Machine-learning estimates, not calculations

compound; space group; case; functional; remark; result
sapphire (Al2O3); -; nearest-neighbor Cu_i–Cu_i pair; ML-HSE06; -; binding energy for EF at midgap (energy released on pairing) 0.05 eV
baddeleyite-type HfO2; -; nearest-neighbor Mg_Hf–Fe_i pair; ML-estimated HSE06; shallow levels aren't counted; (+/0) defect level above the top of the valence band 2.5 eV
cubic GaAs; -; nearest-neighbor Nb_Ga–V_Ga pair; ML-predicted HSE06; -; binding energy for EF at midgap (energy released on pairing) 1.45 eV
wurtzite AlN; P63mc; Hf on Al's site next to Na on Al's site; ML-HSE06; -; binding energy for Hf_Al^+ + Na_Al^- ⇌ (Hf_Al-Na_Al)^0 (energy released on pairing) 0.8 eV
In2O3; Ia-3, #206; vacancy-mediated Ba diffusion on the In sublattice, bixbyite, 4- charge state; ML-estimated r2SCAN; -; migration barrier 2.4 eV
InGaZnO4; P2/m; N on O's site next to W on Zn's site, an ordered alloy; ML-predicted HSE06; -; binding energy for N_O^4+ + W_Zn^4+ ⇌ (N_O-W_Zn)^8+ (energy released on pairing) -3.21 eV
3C-SiC; F-43m, #216; nearest-neighbor La_Si–N_C pair; ML-estimated HSE06; -; binding energy for La_Si^- + N_C^+ ⇌ (La_Si-N_C)^0 (energy released on pairing) 1.61 eV
monoclinic ZrO2; P21/c; B on Zr's site next to Cl on O's site; estimated HSE06; -; binding energy for B_Zr^- + Cl_O^+ ⇌ (B_Zr-Cl_O)^0 (energy released on pairing) 2.13 eV
diamond cubic Si; -; nearest-neighbor Br_Si–C_i pair; surrogate HSE06; -; binding energy for Br_Si^+ + C_i^0 ⇌ (Br_Si-C_i)^+ (energy released on pairing) 2.14 eV
BAs; F-43m, #216; diffusion of interstitial Br, zinc-blende, 3+ charge state; ML-r2SCAN; -; migration barrier 2.33 eV
ordered Hf0.5Zr0.5O2; Pc, #7; nearest-neighbor La_Hf–Li_Hf pair, an ordered alloy; estimated HSE06; shallow levels aren't counted; (2−/4−) defect level below the bottom of the conduction band 3.55 eV
AlLaO3; R-3c, #167; diffusion of interstitial Mn, rhombohedral, 3+ charge state; estimated r2SCAN; -; migration barrier 1.51 eV
quartz (SiO2); P3221, #154; nearest-neighbor F_O–Se_O pair; surrogate HSE06; shallow levels aren't counted; (2+/+) defect level above the top of the valence band 0.56 eV
zinc-blende InP; -; nearest-neighbor S_P–Cu_i pair; estimated HSE06; -; binding energy for S_P^+ + Cu_i^+ + 2 e⁻ ⇌ (S_P-Cu_i)^0 (energy released on pairing) -0.28 eV
zinc-blende ZnS; F-43m, #216; nearest-neighbor In_Zn–Sc_Zn pair; estimated HSE06; -; binding energy for In_Zn^+ + Sc_Zn^+ ⇌ (In_Zn-Sc_Zn)^2+ (energy released on pairing) -0.31 eV
wurtzite BeO; P63mc; Cu on Be's site next to I on O's site; ML-HSE06; shallow levels aren't counted; (3+/2+) defect level above the top of the valence band 0.24 eV
c-BN; -; nearest-neighbor Sn_B–C_i pair; surrogate HSE06; -; binding energy for Sn_B^+ + C_i^+ ⇌ (Sn_B-C_i)^2+ (energy released on pairing) -0.4 eV
HfSiO4; I41/amd, #141; nearest-neighbor Ga_Hf–P_O pair; ML-predicted HSE06; shallow levels aren't counted; (6+/4+) defect level above the top of the valence band 0.58 eV
hexagonal GaN; -; nearest-neighbor Mg_Ga–Na_Ga pair; ML-estimated HSE06; -; binding energy for neutral defects (energy released on pairing) 0.82 eV
TaN; P-6m2, #187; vacancy-mediated Lu diffusion on the N sublattice, WC-type; ML-r2SCAN; -; migration barrier 4.92 eV
MgO; Fm-3m, #225; diffusion of interstitial Be, rock-salt, neutral charge state; estimated r2SCAN; -; migration barrier 1.8 eV
ceria (CeO2); Fm-3m; Ga on Ce's site next to Sr on Ce's site; estimated HSE06; shallow levels aren't counted; (+/0) defect level above the top of the valence band 0.68 eV
β-Si3N4; -; nearest-neighbor S_N–V_Si pair; surrogate HSE06; shallow levels aren't counted; (−/2−) defect level above the top of the valence band 2.87 eV
ZnO; P63mc, #186; diffusion of interstitial Pd, wurtzite, 2+ charge state; estimated r2SCAN; -; migration barrier 0.91 eV